Output of a DFT surrogate for real and hypothetical materials (not first-principles results).

1. Li$_{3}$PSe$_{4}$(110) in I$\bar{4}$3m, #217: ML-r²SCAN E$_{surf}$ 0.3 J/m²
2. YLaSi(0001) in P$\bar{6}$m2, #187: ML-r2SCAN+rVV10 E$_{surf}$ 1.1 J/m²
3. W$_{2}$InC(11$\bar{2}$0) in P6$_{3}$/mmc, #194: ML-GGA-PBEsol E$_{surf}$ 1.8 J/m²
4. YSc$_{4}$Ni$_{2}$(310) in P4$_{2}$/mnm, #136: ML-r²SCAN E$_{surf}$ 1.3 J/m²